Surrogate-model predictions for materials that may not exist (not simulated directly):

Task: estimate the ML-r2SCAN result for rhombohedral In3Ga2CuMoO10 (R3m, #160).
Answer: spin polarisation at Fermi level 67 %

Q: What does ML-r2SCAN give for orthorhombic VPd4Au (Pmmm, #47)?
A: The Curie Weiss temperature is -453 K.

Q: What does ML-r2SCAN shifted to the HSE06 gap give for monoclinic BaBeTeSeO8 (P2_1/m, #11)?
A: The direct absorption at 589 nm is 0.0 per μm.

Task: estimate the ML-r2SCAN result for tetragonal ThOs2Sn2 (I4/mmm, #139).
Answer: reflectance (650 nm) 43.3 %

Q: What does ML-r2SCAN give for orthorhombic CaSrPdO3 (Imm2, #44)?
A: The bulk over shear modulus is 1.91.

Q: What does ML-r2SCAN+rVV10 and HSE06 give for ZnMnTeSe (R3m)?
A: The largest longitudinal d is 1.8 pC/N.

Q: What does ML-r2SCAN give for orthorhombic Rh5Ge2Sn (Pbam, #55)?
A: The width of hyperbolic range is 0.000 eV.

Q: What does ML-HSE06 give for LiSrOsSiS6 (F-43m)?
A: The largest atomic moment is 1.31 μB.

Q: What does ML-r2SCAN give for tetragonal Y2Co4ZrSi3 (P-4m2, #115)?
A: The reflectance (450 nm) is 47.4 %.

Q: What does ML-r2SCAN give for tetragonal Mo2Rh5AlB2 (P4/mbm, #127)?
A: The rms Fermi velocity is 3.68 ×10⁵ m/s.

Q: What does ML-r2SCAN give for tetragonal Mg2RhFe4Ge2 (I4/mmm, #139)?
A: The width of hyperbolic range is 0.000 eV.

Task: estimate the ML-r2SCAN+rVV10 result for rhombohedral CrHf3Te8 (R-3m, #166).
Answer: states at Fermi level with spin-orbit coupling 0.260 per eV per atom